Values estimated by a neural network for known or invented materials:

amorphous (Ta2O5)0.48(Nb2O5)0.39(La2O3)0.13 | ML-r2SCAN+rVV10 (remark: a learned potential made the glass) | mass density 6.12 g/cc